Se0.53Ge0.41In0.06 glass by ML-r²SCAN+rVV10 (remark: a learned potential made the glass) → Young's modulus 29 GPa
CuSrTeSe3O10 (space group P-1, triclinic) by ML-r²SCAN+U+rVV10 → estimated band gap 2.3 eV
crystalline Mo3AlN4 on amorphous ZrO2 by ML-r2SCAN meta-GGA (remark: a learned potential made the glass) → unrelaxed work of separation 2.5 J/m²
intermetallic Zr3Pt5 (space group P4/mmm, tetragonal) by ML-r2SCAN meta-GGA → energy of formation -1.1 eV/atom
BaSc2GeN4 (space group Cmc21), (100) surface by ML-r2SCAN meta-GGA → surface energy 1.2 J/m2
CaMg7(O2)8 (space group P4, tetragonal) by ML-r²SCANh → energy of formation -1.8 eV/atom
intermetallic HfScPdAg (space group P4mm, tetragonal) by ML-r2SCAN meta-GGA → shear modulus 42 GPa
Be impurity in Al at T = 500 K by ML-r2SCAN meta-GGA → free energy of segregation to grain boundaries -0.4 eV
bilayer HfNI by ML-r²SCAN+rVV10 (remark: this method failed a lab check) → work of separation 0.28 J/m²
Li2BaCaP2 (space group P-3m1) by ML-r2SCAN meta-GGA → hole mass 0.4 m_e
Fm-3m Pt(100) on Pnma TiSi(210) by ML-r²SCAN+rVV10 (remark: this method failed a lab check) → work of separation 4.9 J/m²
chromium iron silicide (Cr11FeSi24) (space group C222, orthorhombic) by ML-HSE06 hybrid DFT → estimated band gap 0.8 eV